non-crystalline SiMgOxNy (Si:Mg = 95:5, O:N = 65:35) / ML-DFT (r2SCAN) (remark: a learned potential made the glass) / static relative permittivity: 5.7
non-crystalline Hf₀.₅₁Mg₀.₄₉O₁.₅₁ / ML-DFT (r2SCAN) (remark: a learned potential made the glass) / static relative permittivity: 16
non-crystalline Ge₂₈S₁₃Sb₂₅Se₃₄ / ML-DFT (r2SCAN) (remark: a learned potential made the glass) / static relative permittivity: 22
non-crystalline La₀.₈Ta₀.₂O₁.₇ / ML-DFT (r2SCAN) (remark: a learned potential made the glass) / static relative permittivity: 25